{"compound": "trigonal Li5Ga2C12", "space_group": "P-3m1", "method": "ML-r²SCAN+rVV10", "estimated band gap [eV]": 0.0}